ML-r2SCAN+rVV10 predicts that HfLa3K3S8 (space group R-3m) has a conduction-band effective mass of 0.72 m_e.